Estimates, from a fitted model

Each compound, then its ML-estimated melting point [kelvins]
Sb2Pd3S2 990
Te₃Pb₁₀C₂O₂₃ 1100
Mn₂Fe₁₀Y 1500
HgNi₁₃ 1500
SeI 390
TaSi 2400
ScCs₃I₆ (space group Fm-3m, no. 225) 930
Cl₃SV 480
Ir₀.₈₈₂₇Co₀.₀₂₇₃Se₂ 1500
TmNd₇O₁₂ 2400
Eu₂K₂Se₃ 1500
AgGa₆I₁₉ 520
Tb3Mg3Te8Rh3 1400
RhC 1700
Li₂H₅Cl₇ 280
SiPbS₃ 1000
YbK₃Cl₆ 1000
Ru₃Ba₅F₂₂ 1000
CuLa₃RbK₉Cl₂₁ 870
ZnP4 1100
ClTe (space group Fdd2) 420
Ni₂Zn₂Mn₃F₁₄ 1200
AlCaCl₆Na 730
In₅Y₃ (space group Cmcm, no. 63) 1400